Surrogate-model predictions

crystal & functional & work of separation [J/m²] \\
\hline
cubic TaIr$_3$(100) on hexagonal Hf$_3$Al$_3$C$_5$(0001) & surrogate r2SCAN+rVV10 & 4.92 \\
scheelite CaWO$_4$(112) on cubic ZnS(111)A & surrogate r2SCAN+rVV10 & 0.7 \\